Estimates, from a fitted model

Columns: ML-estimated fundamental band gap [electron volts]; ML-estimated atomic volume [Å³]; ML-estimated Vickers hardness [GPa]
AgO2Sb (No. 15) = 2.6 16.11 2.1
Pb0.84Sr0.16Se = 0.63 29.0 0.74
Ba3Cu5Ge9O26 = 3.0 13.61 6.1
Sb0.32Bi0.68SI = 1.6 29.8 0.76
Br4O16P2Ta = 4.0 15.49 2.8
CsSAu = 2.5 32.8 0.8
Cs2CdGeSe4 = 2.5 34.0 1.2
As2LiS6Yb = 1.6 21.8 1.9
As1.8NaP0.2Si2 = 1.6 22.8 3.9
C0.8B4N0.2 = 2.1 7.60 32
Ag2Ba3Ge2Se8 (No. 220) = 1.9 28.0 2.0
K7Ga3Co2S6O22 = 3.6 15.15 3.1
Br6Cl7Rb3Sn5 = 3.5 31.3 0.41
ScSe3Tl = 1.0 25.9 1.3
F6Rb2Te = 5.0 18.12 1.1
FeTe0.4S0.6 = 0.64 18.21 2.3
Bi1.03Sb0.97S3 = 1.3 24.6 1.0
HgRbS3Sb = 2.2 28.0 0.76
ZnMo0.7W0.3O4 (No. 13) = 3.1 11.16 6.2
PbS0.96O0.04 = 0.47 25.9 0.67
Na1.5Cs0.5ZrGeO5 = 5.0 14.80 6.0
O4SnZr = 4.8 11.81 10
V3Bi0.3Sb0.7Pb3O12 = 2.7 14.46 3.2
Sr2TiIrS6 = 0.70 20.9 3.4
Cu3S7Sb3Sn = 1.2 21.8 2.1
Ga4S8SeZn3 = 3.3 21.0 3.3
ScPt0.94Pd0.06Sb = 0.56 20.8 6.8
Er2LiNaTe4 = 2.0 29.6 1.5
H6C2TeSCl2 = 2.8 15.00 0.9
K4Na2O6Se = 3.8 16.94 1.7
Cu2ZnSnS1.62Se2.38 = 1.2 21.7 2.7
HORb3 = 3.0 28.3 1.1